Machine-learning estimates, not calculations

{"formula": "Cu2O", "sg": "Pn-3m", "case": "Sr on the Cu sublattice as a nearest neighbour of the As_O substitutional defect", "xc": "ML-predicted HSE06", "remark": "shallow levels aren't counted", "+2/+1 thermodynamic level (from VBM) [eV]": 0.08}
{"formula": "Mo", "sg": "Im-3m", "case": "Nb_Mo–V_Mo pair, bcc", "xc": "ML-predicted r2SCAN", "hopping barrier for long-range diffusion [eV]": 1.5}
{"formula": "zinc-blende AlAs", "sg": "F-43m", "case": "In_Al substitutional defect in the first coordination shell of one F atom in an interstitial position", "xc": "estimated HSE06", "energy gain upon In_Al(0) + F_i(+1) → In_Al–F_i(+1) [eV]": -0.02}
{"formula": "diamond-cubic Ge", "sg": "Fd-3m", "case": "Pd on Ge's site next to interstitial Fe", "xc": "ML-predicted HSE06", "energy released by the reaction Pd_Ge(-1) + Fe_i(+1) → Pd_Ge–Fe_i(0) [eV]": 0.98}
{"formula": "zinc-blende InP", "case": "Ni interstitial with substitutional B on the In site as its nearest neighbour", "xc": "ML-predicted HSE06", "remark": "shallow levels aren't counted", "location of ε(+1/0) above the valence band edge [eV]": 0.44}
{"formula": "ZrO2", "sg": "P42/nmc", "case": "Ni migration by the interstitial mechanism, tetragonal, charge +2", "xc": "surrogate HSE06", "kinetic barrier to long-range diffusion [eV]": 2.29}
{"formula": "quartz (SiO2)", "sg": "P3221", "case": "Ca_Si-Zr_Si complex", "xc": "ML-predicted HSE06", "binding energy of the pair in charge state -2 [eV]": 0}
{"formula": "ZnTe", "sg": "F-43m", "case": "Ti migration by the vacancy mechanism, zinc-blende, on Zn's site, paired with a vacancy of Zn, charge 0", "xc": "surrogate HSE06", "activation energy for migration [eV]": 1.44}
{"formula": "monoclinic Ga2O3", "case": "C substituting for Ga paired with Li at a Ga site", "xc": "estimated HSE06", "remark": "shallow levels aren't counted", "+1/0 thermodynamic level (from VBM) [eV]": 1.23}
{"formula": "diamond cubic Si", "case": "Cl_Si-Ge_Si pair", "xc": "ML-predicted HSE06", "binding energy when E_F lies at mid-gap [eV]": 0.29}
{"formula": "Nb", "sg": "Im-3m", "case": "migration of interstitial N, bcc", "xc": "estimated r2SCAN", "rate-limiting migration barrier [eV]": 1.29}
{"formula": "bulk 2H-MoS2", "case": "oxygen at a sulfur site paired with interstitial carbon", "xc": "ML-estimated HSE06", "remark": "shallow levels aren't counted", "transition level above valence band (0/-1) [eV]": 1.41}
{"formula": "θ-Al2O3", "case": "Cd_int^+2", "xc": "ML-r2SCAN", "energy barrier for diffusion (excluding formation) [eV]": 0.81}
{"formula": "In2O3", "sg": "Ia-3", "case": "interstitial Co, q = +1, bixbyite", "xc": "estimated HSE06", "diffusion barrier [eV]": 0.82}
{"formula": "zinc-blende ZnSe", "case": "substitutional carbon on the zinc sublattice next to chlorine in place of one selenium atom", "xc": "ML-estimated HSE06", "binding energy of the complex formed via C_Zn(+2) + Cl_Se(+1) → C_Zn–Cl_Se(+3) [eV]": -0.5}
{"formula": "SiC", "sg": "P63mc", "case": "+1 state of Cu_C bound to a nearest-neighbour C vacancy, 4H", "xc": "ML-estimated r2SCAN", "activation energy for migration [eV]": 4.23}
{"formula": "rhombohedral LaAlO3", "case": "Mg_Al-Ni_i pair", "xc": "estimated HSE06", "binding energy when E_F lies at the conduction band's bottom [eV]": 0.27}
{"formula": "bixbyite scandia", "sg": "Ia-3, No. 206", "case": "interstitial vanadium diffusion, charge state +2", "xc": "ML-estimated HSE06", "migration barrier [eV]": 2.28}
{"formula": "YOF", "case": "interstitial Re with charge +2, rhombohedral", "xc": "ML-r2SCAN", "hopping barrier for long-range diffusion [eV]": 1.89}
{"formula": "MgO", "sg": "Fm-3m", "case": "complex of In on the Mg site and a H_i interstitial", "xc": "ML-HSE06", "pair binding energy at total charge 0 [eV]": 0.84}
{"formula": "polar orthorhombic HfO2", "case": "Lu_Hf substitutional defect with one Ca atom in place of a host Hf atom as its nearest neighbour", "xc": "ML-HSE06", "Fermi-level-dependent binding energy at mid-gap [eV]": -0.3}
{"formula": "bulk 2H-WS2", "case": "vacant S site as a nearest neighbour of Re occupying one W site", "xc": "ML-estimated HSE06", "remark": "shallow levels aren't counted", "0/-1 ionization level above the VBM [eV]": 1.04}
{"formula": "tetragonal SrTiO3", "sg": "I4/mcm", "case": "Sn at a site normally held by Ti directly beside the Mg-on-Sr substitution", "xc": "ML-estimated HSE06", "complex binding energy, Mg_Sr(0) + Sn_Ti(0) → Mg_Sr–Sn_Ti(0) [eV]": -0.08}
{"formula": "beta-Si3N4", "sg": "P63/m", "case": "Sn on Si's site next to interstitial Si", "xc": "ML-predicted HSE06", "binding energy (positive if they attract) (Sn_Si(0) + Si_i(+2) → Sn_Si–Si_i(+2)) [eV]": 0.27}
{"formula": "wurtzite GaN", "case": "vacancy of N next to interstitial F", "xc": "ML-estimated HSE06", "binding energy associated with v_N(+1) + F_i(-1) → v_N–F_i(0) [eV]": 1.72}
{"formula": "zircon (ZrSiO4)", "case": "W_Zr-Y_Zr complex", "xc": "ML-HSE06", "remark": "shallow levels aren't counted", "transition level above valence band (-2/-3) [eV]": 6.44}
{"formula": "orthorhombic Si2N2O", "case": "C_Si-Re_Si pair", "xc": "ML-predicted HSE06", "remark": "shallow levels aren't counted", "+2/+1 transition level relative to the CBM (downward) [eV]": 5.61}
{"formula": "zinc-blende GaAs", "sg": "F-43m", "case": "1NN complex of a vacant Ga site with the Cd-on-Ga substitution", "xc": "ML-HSE06", "remark": "shallow levels aren't counted", "-2/-3 charge-state transition energy above the VBM [eV]": 0.82}
{"formula": "InGaZnO4", "sg": "P2/m", "case": "Ta at a site normally held by In and the Ta-on-Zn substitution on neighbouring sites, an ordered alloy", "xc": "ML-predicted HSE06", "association energy for Ta_In(+2) + Ta_Zn(+2) → Ta_In–Ta_Zn(+4) [eV]": -0.89}
{"formula": "wurtzite AlN", "case": "Li occupying one Al site adjacent to As at a site normally held by N", "xc": "ML-estimated HSE06", "binding energy (positive if they attract) (between neutral defects) [eV]": 2.94}
{"formula": "YF3", "case": "Cu_i, q = 0, orthorhombic", "xc": "ML-estimated HSE06", "kinetic barrier to long-range diffusion [eV]": 0.72}
{"formula": "bulk 2H-WSe2", "case": "Mg_W-Sb_W pair", "xc": "estimated HSE06", "remark": "shallow levels aren't counted", "transition level for -1/-2 relative to the VBM [eV]": 0.88}